Values estimated by a neural network for possibly hypothetical materials:

formula & symmetry & theory & E$_{form}$ (SOC) [eV/atom] \\
\hline
hexagonal Sc-Ni-Ir-Rh compound Sc$_{3}$NiIr$_{3}$Rh & P$\bar{6}$2m, hexagonal & ML-r²SCAN & -0.80 \\
cubic Sc-Zr-Co-Ni compound ScZrCoNi & F$\bar{4}$3m, cubic & ML-r²SCAN & -0.34 \\
orthorhombic calcium iodide CaI$_{2}$ & Pnma, orthorhombic & ML-r²SCAN+rVV10 & -1.85 \\
HfZnAsN & Pmmn & ML-r²SCAN & -0.99 \\
hexagonal Nd-Pd-Sn compound NdPdSn & P$\bar{6}$2m, hexagonal & ML-r²SCAN & -0.96 \\
PbPd4(PO4)6 & R-3 & ML-r²SCAN & -1.61 \\
trigonal Sr$_{3}$LaGa$_{12}$Te$_{3}$Rh$_{4}$Au$_{3}$ & P3, trigonal & ML-r²SCAN & -0.69 \\
Ag10RhSb5 & I422 & ML-r²SCAN & 0.04 \\
orthorhombic Zr-Ir-Ga compound ZrIrGa$_{4}$ & Cmcm, orthorhombic & ML-r²SCAN & -0.50 \\
monoclinic strontium platinum nitride Sr$_{3}$PtN & P2$_{1}$/m, monoclinic & ML-r²SCAN+rVV10 & -0.67 \\
hexagonal Y$_{3}$SbTe$_{3}$ & P6$_{3}$/m, hexagonal & ML-r²SCAN+rVV10 & -1.53 \\
orthorhombic SrGe$_{2}$O$_{5}$ & P2$_{1}$2$_{1}$2$_{1}$, orthorhombic & ML-r²SCAN+U & -2.29 \\
tetragonal Ho-Sc-Ag-Pt compound HoScAg$_{2}$Pt$_{2}$ & I4/m, tetragonal & ML-r²SCAN & -0.79 \\
monoclinic YAuTeS & C2/m, monoclinic & ML-r²SCAN+rVV10 & -1.27 \\
monoclinic Sr$_{2}$BSbSe$_{6}$ & C2/c, monoclinic & ML-r²SCAN+rVV10 & -1.04 \\
orthorhombic ordered Hf$_{0.5}$Zr$_{0.5}$Ge & Pmc2$_{1}$, orthorhombic & ML-r²SCAN & -0.78 \\
Cs2LaBiS4 & P2/m & ML-r²SCAN+rVV10 & -1.52 \\
monoclinic Se$_{3}$H$_{10}$I$_{3}$NO$_{3}$Pb & C2, monoclinic & ML-r²SCAN+rVV10 & -0.63 \\
monoclinic FeAg$_{2}$HF$_{11}$ & P2$_{1}$/c, monoclinic & ML-r²SCAN+rVV10 & -1.64 \\
tetragonal magnesium zirconium gold germanide MgZrAu$_{2}$Ge$_{4}$ & P4mm, tetragonal & ML-r²SCAN & -0.28 \\
TlPaTe2F & P21/m & ML-r²SCAN+rVV10 & -1.60 \\
monoclinic Tl$_{2}$Bi$_{2}$SiTe$_{6}$ & C2/m, monoclinic & ML-r²SCAN+rVV10 & -0.16 \\
GaGe2 & I41/amd & ML-r²SCAN & 0.03 \\
tetragonal vanadium gallium silicide VGaSi$_{2}$ & P4$_{2}$/mnm, tetragonal & ML-r²SCAN & -0.13 \\